Predictions of a model fitted to DFT for materials that may not exist:

[an ML model of the study of adsorption in HSE06+D4 (starting from r2SCAN's structures)] B1 CPt (110) surface: energy of adsorption of oxygen from D4-corrected HSE06 = 0.35 eV
[ML-r2SCAN] MgV4S8 (P63/mmc): bulk modulus B = 57 GPa